Surrogate-model predictions for possibly hypothetical materials (not first-principles results)

Within ML-r2SCAN on a learned potential's paths, F diffusion via vacancies in F36 Fe1 Y11 (space group P1) (ion charge: -1, path: the easiest) is found to have a migration barrier of 0.5 eV.
As2 Ca1 Pt2 Sr1 (space group P-3m1) was studied in ML-r2SCAN meta-GGA, where its formation energy equals -1.1 eV per atom.
two-layer FeBr3 was studied in ML-r2SCAN+rVV10 (remark: this method failed a lab check), where its work of separation equals 0.20 J/m².
amorphous La2O3-Ga2O3 (46 mol% Ga2O3, balance La2O3) was studied in ML-r2SCAN+rVV10 (remark: a learned potential made the glass), where its formation energy equals -3.0 eV/atom.
Within ML-GGA-PBEsol, In1 Pt3 Te2 (space group P63/mmc) is found to have a resistivity at 300 K of 25 μΩ cm.
Fd-3m C(100) on P4/nmm BiOF(001) was studied in ML-r2SCAN+rVV10 with HSE06 band edges, where its valence offset (film less substrate) equals 2.1 eV.
Within ML-r2SCAN+U, Co1 Mn1 O5 Y1 (space group C2/c) is found to have a bulk modulus of 159 GPa.
Within ML-HSE06 hybrid DFT, the (010) surface of BeCN2 (space group Pnma) (from the bulk band edges) is found to have an ionization potential of 6.8 eV.
Within ML-r2SCAN meta-GGA, amorphous SiO2-MgO-La2O3 (molar ratio 51.9:40:8.1) (remark: a learned potential made the glass) is found to have a formation energy of -3.1 eV/atom.
Bi-site Sn (SnBi) in Ag1 Bi1 Ni1 S3 (space group P212121) (growth conditions giving the lowest defect formation energy) was studied in ML-r2SCAN with HSE06 band edges (remark: further charges may be stable), where its formation energy with Fermi level in mid gap equals 0.8 eV.
Within ML-GGA-PBEsol, the (011) surface of Ba2NdN2 (space group Immm) is found to have a surface energy of 0.4 J/m².
the Ag(110)/1L-SnSe contact was studied in ML-r2SCAN+rVV10, where its unrelaxed work of separation equals 0.9 J/m².
Pb1 Tb2 Te1 (space group I-43m) was studied in ML-r2SCAN meta-GGA, where its shear modulus equals 33 GPa.
In3 Pt12 Sn1 (space group P4/mmm) was studied in ML-r2SCAN meta-GGA, where its estimated band gap equals 0.0 eV.
Within ML-r2SCAN with HSE06 band edges, Zn-site Li (LiZn) in C1 N2 Zn1 (space group I-42d) (remark: further charges may be stable) is found to have a transition level above valence band (0/-1) of 1.1 eV.
Ir4 Sn1 Te7 (space group R3) was studied in ML-r2SCAN meta-GGA, where its bulk modulus equals 115 GPa.
Mo(110) bonded to C-terminated Ti3AlC(001) was studied in ML-r2SCAN+rVV10 (remark: this method failed a lab check), where its work of separation equals 4.4 J/m².
amorphous Sr78Al22 oxide was studied in ML-r2SCAN+rVV10 (remark: a learned potential made the glass), where its density equals 4.2 g/cm³.
the MgAg–diamond(001) interface was studied in ML-r2SCAN meta-GGA, where its interface energy equals 4.2 J/m².
O48 Pt1 Ru11 (space group C2) was studied in ML-HSE06 hybrid DFT, where its estimated band gap equals 2.2 eV.
Mg2 O3 Ti1 (space group Immm) (300 K) was studied in ML-r2SCAN+U, where its isotopically pure lattice thermal conductivity equals 33 W/(m K).
F1 I1 Mg4 N2 O1 Se5 Y4 (space group P-1) was studied in ML-HSE06 hybrid DFT, where its estimated band gap equals 3.1 eV.
Within ML-r2SCAN meta-GGA, SbMo on HfO2 (remark: a learned potential made the glass; this method failed a lab check) is found to have an effective work function of 4.5 eV.
Within ML-r2SCAN meta-GGA, one tungsten and one germanium atom with their lattice sites swapped in Ge6 Li4 Pd3 Ti1 W2 (space group C222) (charge: 0) is found to have an energy to exchange two nearby atoms of 3.1 eV.
The (001) surface of Ti7C6N (space group Immm) was studied in ML-r2SCAN meta-GGA, where its work function equals 3.9 eV.
Within ML-r2SCAN with hybrid band edges, a Ta0.9Al0.1O2.4/1L-MoSe2 stack (remark: a learned potential made the glass; this method failed a lab check) is found to have an electron barrier of 0.7 eV.
AlAs0.1875P0.8125/In0.25Al0.75P on GaSb(001) was studied in ML-HSE06 + spin-orbit coupling (remark: this method failed a lab check), where its hole barrier from the first layer into the second equals 0.0 eV.
Within an ML model of a dielectric-dependent hybrid + spin-orbit coupling, β-In0.25Ga1.75O3/β-AlGaO3 on β-Al0.25Ga1.75O3(−201) (remark: this method failed a lab check) is found to have an electron barrier from the first layer into the second of 0.9 eV.
The (100) surface of GdNb6AgCl18 (space group Cmcm) (from the bulk band edges) was studied in ML-r2SCAN meta-GGA, where its ionization potential equals 5.4 eV.
The (001) surface of NiPtGeSi (space group P21/m) was studied in ML-r2SCAN meta-GGA, where its work function equals 4.6 eV.
Bi1 O32 Sr12 V7 (space group P1) was studied in ML-DD-RSH-CAM with spin-orbit coupling, where its estimated band gap equals 5.8 eV.
Within ML-r2SCAN+rVV10, SrPdThTe3 (space group Cmcm) is found to have an estimated band gap of 0.8 eV.